Estimates for ideal, clean interfaces

Within estimated r²SCAN+rVV10, Ti$_{2}$C(111) on Au(111) is found to have a work of separation per unit area of 4.2 J/m2.